Predictions of a model fitted to DFT for known or invented materials:

[ML-r2SCAN shifted to the HSE06 gap] In₂ZnO₄ (No. 64): Abbe value = 20.7
[ML-r2SCAN shifted to the HSE06 gap] NASICON-type LiZr₂(PO₄)₃ (No. 167): Abbe value = 48.4
[ML-r2SCAN+rVV10 shifted to the HSE06 gap] GeN₄H₁₀F₆ (No. 14): Abbe value = 89
[ML-r2SCAN shifted to the HSE06 gap] SrCaIn₂Cl₅F₅ (No. 24): Abbe value = 42.5
[ML-r2SCAN+rVV10 shifted to the HSE06 gap] RbTlCaCl₆ (No. 149): Abbe value = 21.8
[ML-r2SCAN shifted to the HSE06 gap] Sr₁₁La₁₄Mg₇Nb₂O₄₄ (No. 71): Abbe value = 34.5
[ML-r2SCAN shifted to the HSE06 gap] KAlCdO₃ (No. 11): Abbe value = 31.8
[ML-r2SCAN shifted to the HSE06 gap] Li4ZrGeAs4O16 (R3m): Abbe value = 49.1
[ML-r2SCAN+rVV10 shifted to the HSE06 gap] C2H8N5O3Sb (P21/c): Abbe value = 39.3
[ML-r2SCAN+rVV10 shifted to the HSE06 gap] Na₂LiY₃Te₆ (No. 12): Abbe value = 7.8
[ML-r2SCAN+rVV10 shifted to the HSE06 gap] CaLa2Mg4Te7S (P-1): Abbe value = 8.4
[ML-r2SCAN+rVV10 shifted to the HSE06 gap] C5H8N5Mg (P21/c): Abbe value = 44.1
[ML-r2SCAN+rVV10 shifted to the HSE06 gap] C₁₃H₁₆ClCrN₃O₃ (No. 2): Abbe value = 19.0
[ML-r2SCAN+rVV10 shifted to the HSE06 gap] NaSe₄O₆Br (No. 191): Abbe value = 19.8
[ML-r2SCAN shifted to the HSE06 gap] KNaNdYTa₄O₁₄ (No. 123): Abbe value = 31.7
[ML-r2SCAN+U shifted to the HSE06 gap] Cs2MnV2O6Cl2 (Cmm2): Abbe value = 19.2